ML estimates for materials that may not exist (not calculations).

* amorphous silicon aluminum boron oxide (Si0.51Al0.27B0.22O1.755): ML-r2SCAN (remark: a learned potential made the glass) static dielectric constant 4.43
* amorphous B-Mg-O (cation ratio B:Mg = 88:12): ML-r2SCAN (remark: a learned potential made the glass) static dielectric constant 4.24
* amorphous Zn-Si-Pb-In-O (cation ratio Zn:Si:Pb:In = 77:9:7:7): ML-r2SCAN (remark: a learned potential made the glass) static dielectric constant 12.8
* amorphous tantalum yttrium oxide (Ta0.67Y0.33O2.17): ML-r2SCAN (remark: a learned potential made the glass) static dielectric constant 18.8
* amorphous tin indium zinc silicon oxide (Sn0.5In0.22Zn0.18Si0.1O1.71): ML-r2SCAN (remark: a learned potential made the glass) static dielectric constant 13.9
* amorphous Ta-Y-Al-O (cation ratio Ta:Y:Al = 89:7:4): ML-r2SCAN (remark: a learned potential made the glass) static dielectric constant 18.1
* amorphous titanium zirconium tantalum oxide (Ti0.6Zr0.33Ta0.07O2.035): ML-r2SCAN (remark: a learned potential made the glass) static dielectric constant 27.4
* amorphous SiAlON (25.6 at.% Si, 15.7 at.% Al, 27 at.% O and 31.7 at.% N): ML-r2SCAN (remark: a learned potential made the glass) static dielectric constant 8.0
* amorphous Nb-Ga-O (cation ratio Nb:Ga = 77:23): ML-r2SCAN (remark: a learned potential made the glass) static dielectric constant 18.7
* amorphous B0.511C0.489:H (55 at.% H, mass density 2.187 g cm⁻³): ML-r2SCAN (remark: a learned potential made the glass) static dielectric constant 6.77
* amorphous Zn-Ge-W-In-O (cation ratio Zn:Ge:W:In = 78:10:10:2): ML-r2SCAN (remark: a learned potential made the glass) static dielectric constant 13.3
* amorphous Y83Al17 oxide: ML-r2SCAN (remark: a learned potential made the glass) static dielectric constant 17.0
* amorphous SiAlMgPON (24.5 at.% Si, 4.8 at.% Al, 4.8 at.% Mg, 3 at.% P, 51.5 at.% O and 11.3 at.% N): ML-r2SCAN (remark: a learned potential made the glass) static dielectric constant 5.81
* amorphous Sn79Mg21 oxide: ML-r2SCAN (remark: a learned potential made the glass) static dielectric constant 14.0
* amorphous Al66Se34 oxide: ML-r2SCAN (remark: a learned potential made the glass) static dielectric constant 8.4
* amorphous Zn68W17Al15 oxide: ML-r2SCAN (remark: a learned potential made the glass) static dielectric constant 12.7
* amorphous Si58N31Ti11 at 2.894 g/cm³: ML-r2SCAN (remark: a learned potential made the glass) static dielectric constant 16.2
* amorphous Ge-As-Se (28 at.% As and 21 at.% Se, balance Ge): ML-r2SCAN (remark: a learned potential made the glass) static dielectric constant 21.1
* amorphous Ge-Si (37 at.% Si, balance Ge): ML-r2SCAN (remark: a learned potential made the glass) static dielectric constant 18.5
* amorphous LaBaSiBON (24.2 at.% La, 7.1 at.% Ba, 6.2 at.% Si, 6.6 at.% B, 36.3 at.% O and 19.6 at.% N): ML-r2SCAN (remark: a learned potential made the glass) static dielectric constant 20.9
* amorphous PZrON (22.7 at.% P, 10.7 at.% Zr, 43.3 at.% O and 23.3 at.% N): ML-r2SCAN (remark: a learned potential made the glass) static dielectric constant 10.3
* amorphous LaON (45.9 at.% La, 24.3 at.% O and 29.7 at.% N): ML-r2SCAN (remark: a learned potential made the glass) static dielectric constant 28.4
* amorphous aluminum magnesium tin oxide (Al0.75Mg0.17Sn0.08O1.455): ML-r2SCAN (remark: a learned potential made the glass) static dielectric constant 9.4
* amorphous LaTaON (30.4 at.% La, 11.8 at.% Ta, 23.1 at.% O and 34.7 at.% N): ML-r2SCAN (remark: a learned potential made the glass) static dielectric constant 26.7
* amorphous Te-Ge-Se (31 at.% Ge and 10 at.% Se, balance Te): ML-r2SCAN (remark: a learned potential made the glass) static dielectric constant 23.9
* amorphous Si81Ni13La6 oxide: ML-r2SCAN (remark: a learned potential made the glass) static dielectric constant 5.18
* amorphous Te-Sn-As-P (35 at.% Sn, 15 at.% As and 12 at.% P, balance Te): ML-r2SCAN (remark: a learned potential made the glass) static dielectric constant 38.4
* amorphous tantalum hafnium aluminum bismuth oxide (Ta0.34Hf0.33Al0.27Bi0.06O2.005): ML-r2SCAN (remark: a learned potential made the glass) static dielectric constant 16.2
* amorphous TiPON (23.3 at.% Ti, 10.5 at.% P, 53 at.% O and 13.2 at.% N): ML-r2SCAN (remark: a learned potential made the glass) static dielectric constant 18.9
* amorphous Si50Al43Na7 oxide: ML-r2SCAN (remark: a learned potential made the glass) static dielectric constant 5.57
* amorphous Hf-Te-Al-O (cation ratio Hf:Te:Al = 80:14:6): ML-r2SCAN (remark: a learned potential made the glass) static dielectric constant 18.1
* amorphous calcium silicon boron phosphorus oxide (Ca0.55Si0.31B0.09P0.05O1.43): ML-r2SCAN (remark: a learned potential made the glass) static dielectric constant 9.3